Machine-learning estimates, not calculations

NdCd(110) (Pm-3m)/Ni3S2(10-11) (R32) interface / surrogate r2SCAN+rVV10 / work per unit area to separate the interface into two free surfaces 2.3 J/m^2
Fm-3m LaSe(100) on I4/mmm Pt2Si(100) / surrogate r2SCAN+rVV10 / work per unit area to separate the interface into two free surfaces 2.3 J/m^2
P63/mmc Tl(10-10) on Im-3m Nb(110) / surrogate r2SCAN+rVV10 / work per unit area to separate the interface into two free surfaces 2.1 J/m^2
InPO4(011) (Cmcm)/MgS(100) (Fm-3m) interface / surrogate r2SCAN+rVV10 / work per unit area to separate the interface into two free surfaces 1 J/m^2
K(110)/Sb2O3(100) stack / surrogate r2SCAN+rVV10 (remark: this method failed a lab check: a work of adhesion's change between two substrates) / reversible work per unit area to separate the interface into two free surfaces 0.5 J/m^2
VB(010) (Cmcm)/Y3Ge5(001) (Fdd2) interface / surrogate r2SCAN+rVV10 / work per unit area to separate the interface into two free surfaces 4.8 J/m^2
Ti2GaC(0001) (P63/mmc)/ThN(100) (Fm-3m) interface / surrogate r2SCAN+rVV10 / work per unit area to separate the interface into two free surfaces 2.4 J/m^2
NaMgAs(101) (P4/nmm)/Zn2SnO4(001) (Imma) [spinel (100)] interface / surrogate r2SCAN+rVV10 / work per unit area to separate the interface into two free surfaces 1.7 J/m^2